Compound; Symmetry; Case; Method; Remark; Result
interface between rhenium(0001) and boron oxide (011̄1); -; -; ML-r2SCAN+rVV10; this method failed a lab check; work of separation W_sep 0.6 J m⁻²
Sc7Cu42Pd2Pt7Au3; Pm; -; ML-r²SCAN; -; modulus of rigidity 53 GPa
Ra2Ag2NiO2Se2; I4/mmm; Ag migration by the interstitial mechanism, charge: 1, path: the easiest; ML-HSE06 on a learned potential's paths; -; migration barrier 0.0 eV
Ba9Ga4Bi2Te6O12; P-3; Ba migration by the interstitial mechanism, charge: 2, path: the easiest; ML-HSE06 on a learned potential's paths; -; migration barrier 0.7 eV